Surrogate-model predictions

Compound & Case & Method & Result \\
\hline
3C-SiC & Ge substituting for Si paired with a vacancy left by a missing Si atom at nearest-neighbour distance & surrogate HSE06 & E_B (neutral) -0.03 eV \\
polar orthorhombic HfO2 & single C interstitial as a nearest neighbour of substitutional Ta on the Hf site & ML-HSE06 & binding energy of the complex formed via Ta_Hf(-5) + C_i(-2) → Ta_Hf–C_i(-7) -0.06 eV \\